# Output of a DFT surrogate for materials that may not exist (not calculations)

ML-r²SCAN+rVV10 run on SnSe (space group Pnma), Sn and Se on each other's sites, charge: 0 finished: total energy change on exchanging the positions of two nearby atoms = 2.8 eV
ML-r²SCAN run on Pd21Nb4Ra6S14Cl6 (space group P2_1/c, #14), single Pd ↔ Cl site swap, charge: 0 finished: total energy change on exchanging the positions of two nearby atoms = 2.0 eV
ML-r²SCAN run on Ti4TaPd (space group C2/m), Pd and Ta on each other's sites, charge: 0 finished: total energy change on exchanging the positions of two nearby atoms = 0.3 eV
ML-r²SCAN run on CaSnP2S8 (space group C2/m, #12), single Ca ↔ Sn site swap, charge: 0 finished: total energy change on exchanging the positions of two nearby atoms = 1.4 eV
ML-r²SCAN run on Pd6MnIn5 (space group Cmmm, #65), single In ↔ Mn site swap, charge: 0 finished: total energy change on exchanging the positions of two nearby atoms = 0.1 eV
ML-r²SCAN+rVV10 run on SbSe2 (space group C2), Sb and Se on each other's sites, charge: 0 finished: total energy change on exchanging the positions of two nearby atoms = 1.3 eV
ML-r²SCAN run on InPd2Y2 (space group P4/mbm, #127), single In ↔ Pd site swap, charge: 0 finished: total energy change on exchanging the positions of two nearby atoms = 1.4 eV
ML-r²SCAN run on Sc3Ni22AsP11 (space group P-6), Sc and Ni on each other's sites, charge: 0 finished: total energy change on exchanging the positions of two nearby atoms = 1.9 eV
ML-r²SCAN run on Ta2CdO6 (space group Pnnm, #58), single Cd ↔ Ta site swap, charge: 0 finished: total energy change on exchanging the positions of two nearby atoms = 2.3 eV
ML-r²SCAN run on Na3PtGa3O8 (space group R-3m), Pt and O on each other's sites, charge: 0 finished: total energy change on exchanging the positions of two nearby atoms = 7.1 eV
ML-r²SCAN run on Ti4PdZn3 (space group P-1), Pd and Zn on each other's sites, charge: 0 finished: total energy change on exchanging the positions of two nearby atoms = 0.0 eV
ML-r²SCAN run on RbAs (space group Cmcm, #63), single As ↔ Rb site swap, charge: 0 finished: total energy change on exchanging the positions of two nearby atoms = 3.2 eV
ML-r²SCAN run on InRh3 (space group Pm-3n, #223), single In ↔ Rh site swap, charge: 0 finished: total energy change on exchanging the positions of two nearby atoms = 1.2 eV
ML-r²SCAN run on Ga2Ca (space group Cmcm, #63), single Ga ↔ Ca site swap, charge: 0 finished: total energy change on exchanging the positions of two nearby atoms = 2.7 eV
ML-r²SCAN+rVV10 run on TiHfSbAs (space group P-6m2, #187), single As ↔ Ti site swap, charge: 0 finished: total energy change on exchanging the positions of two nearby atoms = 5.3 eV
ML-r²SCAN run on Pt4ScYSi2 (space group Amm2, #38), single Pt ↔ Y site swap, charge: 0 finished: total energy change on exchanging the positions of two nearby atoms = 3.7 eV